Machine-learning estimates, not calculations

Compound; Theory; Remark; Ideal work of separation [J m⁻²]
R-3c Ga2O3 (01-12) deposited on Pm-3m SrMnO3 (110); estimated r2SCAN+rVV10; -; 1.6
F-43m AlP (100) deposited on R-3m CuFeO2 (01-12); estimated r2SCAN+rVV10; -; 1
Pm-3m ZrRu (100) deposited on Im-3m W (100); estimated r2SCAN+rVV10; -; 7.5
P63/mmc Zr(10-10) on P63mc PbI2(0001) [4H polytype]; estimated r2SCAN+rVV10; this method failed a lab check: work of separation; 1.3
R32 Ni3S2 (01-12) deposited on P4_2/mnm GeO2 (110); estimated r2SCAN+rVV10; this method failed a lab check: work of separation; 1.2
P6_3/mmc Pt2Si3 (10-10) deposited on Pnma LaAsTe (001); estimated r2SCAN+rVV10; this method failed a lab check: work of separation; 1.2
I4/mmm WSi2 (110) deposited on Fm-3m Th (111); estimated r2SCAN+rVV10; -; 3.3
Cmcm TiSi2 (001) deposited on P4_2/mnm MnF2 (110); estimated r2SCAN+rVV10; this method failed a lab check: work of separation; 0.9